None of the values below was calculated or measured; each is a machine-learned estimate of what the named method would yield. Some random noise has been added.

Property: interfacial segregation energy (energy at the preferred interface site, taking the semiconductor interior as zero); system: the Mo3Ge (A15)/Si(111) heterointerface hosting the vanadium interstitial (remark: an idealized interface); ML-predicted r2SCAN value: -2.7 eV.
Result for a substitutional C atom placed at the amorphous Ga0.9Al0.1O1.5-on-Si(001) interface (remark: an idealized interface; a learned potential made the glass), ML-predicted r2SCAN level, interfacial segregation energy (energy at the preferred interface site, taking the semiconductor interior as zero): -1.09 eV.
Question: For the Mo(110)-on-rhombohedral perovskite-type LaAlO3(10-14) interface carrying 12.3 atoms/nm² of B (remark: this method failed a lab check: a work of adhesion's change between two substrates), what is the work of separation (relaxed, with the impurity staying on whichever surface gives the lower energy) in ML-predicted r2SCAN+rVV10? Answer: 1.82 J/m².
ML-predicted r2SCAN | a single Ta interstitial placed at the Hf5Si3-on-Ge(111) interface (remark: an idealized interface) | segregation energy per dopant atom | about -2.69 eV
